MgZr2In2 (P-3m1) | ML-r²SCAN | unscreened plasma frequency ω_p from the r²SCAN functional 3.01 eV
Y₂MnAlC (P4/mmm) | ML-PBEsol + SOC | room-temperature resistivity 47 uOhm cm
CoNi₂Cu₂ (P3̄m1), (0001) surface plane | ML-r²SCAN | E_surf 1.69 J m-2
NbAlVAu (C2/m) | ML-r²SCAN | predicted electronic band gap 0.00 eV